A fitted model's guesses (not first-principles results).

* non-crystalline Si16.2La14Y6.6O63.2: ML-DFT-r2SCAN (remark: a learned potential made the glass) form. energy -3.43 eV per atom
* strontium terbium tantalum oxide Sr2TbTaO6 in P21/c: ML-r2SCANh E_form -3.49 eV per atom
* Y-Rh-Zn compound YRh2Zn2 in P4/mbm: ML-DFT-r2SCAN plasma frequency 3.96 eV
* lutetium zinc oxide Lu2ZnO4 in Pmn21, (121) face: ML-DFT-r2SCAN ionization potential (IP) 5.52 eV
* Ta3Cu on top of amorphous SiO2: ML-DFT-r2SCAN (remark: a learned potential made the glass; this method failed a lab check) effective workfunction Φ_eff 4.04 eV
* HfC(110) with a Na(110) overlayer: ML-r2SCAN+rVV10 (remark: this method failed a lab check) interfacial cleavage energy 1.76 J/m^2
* sodium gold selenide NaAuSe2 in Cmcm, T = 300 K: ML-DFT-r2SCAN isotope-pure lattice thermal conductivity (LTC) 1.42 W/(m K)
* Ti3AlN20 in Amm2: ML-r2SCAN+D4 rigidity modulus 13.9 GPa
* MgZnO2 in P3m1, Tm on Zn's site, in the growth that favours it most: ML-r2SCAN with HSE06 band edges (remark: further charges may be stable) ΔHf (EF = E_VBM + Eg/2) 0.00 eV
* non-crystalline Hf29Al5.3Zr3.4O41.8N20.6: ML-r2SCAN+rVV10 (remark: a learned potential made the glass) energy of formation from the elements -2.96 eV per atom
* molybdenum bismuth oxide MoBi14O24 in P1: an ML model of a calculation of effective masses (r2SCAN on HSE06's structure, without spin-orbit coupling) direction-averaged hole mass 7.9 m₀
* InGaAs (In fraction 0.625)/InAlAs (In fraction 0.125) heterojunction, strained to In0.1875Al0.8125Sb (001): ML-HSE06+SOC (remark: this method failed a lab check) valence band offset ΔEv (positive if lower in the second layer) 0.25 eV
* Pb3Zn on top of amorphous Al2O3: ML-DFT-r2SCAN (remark: a learned potential made the glass) work of adhesion Wad for rigid separation 0.27 J/m^2
* LiBSeS in Pmc21: ML-r2SCAN+rVV10 predicted band gap Eg 2.54 eV
* Li-Al-Bi compound Li3AlBi2 in Ibam: ML-GW (G0W0@r2SCAN) predicted band gap Eg 0.89 eV
* Ca in Im-3m, dilute V solute: ML-DFT-r2SCAN solution energy referenced to the solute's elemental chemical potential 1.24 eV